ML estimates

Calculations on AcN (P63mc) with ML-r²SCAN+rVV10 yield a κL (avg., isotopically pure, 300 K, r2SCAN-BTE) of 27 W m⁻¹ K⁻¹.
With ML-r2SCAN meta-GGA, we obtain for the (001) face of Be2GeAs4 (Pnma) (from the bulk band edges) an E_vac − E_VBM of 5.0 eV.